Surrogate-model predictions for known or invented materials (not simulated directly)

When tetragonal LaTaPtO (No. 129) is calculated with ML-DFT (r2SCAN), the highest plasma frequency is 4.55 eV.

When monoclinic LuIrF7 (No. 14) is calculated with ML-r2SCAN shifted to the HSE06 gap, the predicted onset above band gap is 0.003 eV.

When tetragonal Ti4Ni3Pd9 (No. 119) is calculated with ML-DFT (r2SCAN), the size of the spin polarisation at Fermi level is 10.1 %.

When CoNiSb4O12 (P1) is calculated with ML-r2SCAN+U, the largest spin moment within a sphere is 2.54 μB.

We ran ML-r2SCAN+rVV10 on Tl (0001) on MgF2 (100) (remark: this method failed a lab check) and found that its contact angle is 119 degrees.

When tetragonal Y7Lu2Mn14B14C (No. 139) is calculated with ML-DFT (r2SCAN), the density is 6.38 g/cm³.

We ran ML-DFT (r2SCAN) on NiCuGe (P-6m2) and found that its reflectance (633 nm) is 54.8 %.

When orthorhombic Ca3AlN3 (No. 62) is calculated with ML-DFT (r2SCAN), the vibrational free energy (298 K) is 37 meV/atom.

We ran ML-DFT (r2SCAN) on orthorhombic TiPb3O8 (No. 71) and found that its electron density of states mass is 0.254 m_e.

We ran ML-DFT (r2SCAN) on tetragonal Cu2AuHf (No. 139) and found that its reflectance (550 nm) is 49.4 %.

When tetragonal Y2AsTe (No. 141) is calculated with ML-DFT (r2SCAN) (remark: probably metallic, and in good metals electrons carry most of the heat), the minimum lattice thermal conductivity is 0.639 W/(m K).

When triclinic CsNaAgMo2O6 (No. 2) is calculated with ML-DFT (r2SCAN), the zero point energy is 56.7 meV/atom.

When monoclinic MgZnWO4F2 (No. 13) is calculated with ML-optB86b-vdW, the net magnetic moment is 0.000 μB per atom.

When tetragonal Sr4MgIn3 (No. 123) is calculated with ML-DFT (r2SCAN), the lowest plasma frequency is 3.79 eV.

We ran ML-DFT (r2SCAN) on BaIrF7 (P21/c) and found that its cohesive energy with spin-orbit coupling is 4.23 eV/atom.

When monoclinic ordered Sr1.5Ca1.5Pt8Au (No. 5) is calculated with ML-DFT (r2SCAN), the sunlight absorbed by an opaque piece is 38.6 %.